Surrogate-model predictions

{"formula": "I-42m Cu2HgSiTe4(001) on Ima2 Ba2In2O5(100)", "xc": "ML-r2SCAN+rVV10", "separation work [J/m²]": 2.04}
{"formula": "Si(100) on top of Ba2In2O5(100)", "xc": "ML-r2SCAN+rVV10", "separation work [J/m²]": 2.73}